crystal, theory, unrelaxed interfacial cleavage energy [J/m2]
monolayer WSSe (S side down) on TiN(100), ML-r2SCAN+rVV10, 0.69
monolayer α-In2Se3 (octahedral In down) on Cd(10-10), ML-r2SCAN+rVV10, 0.52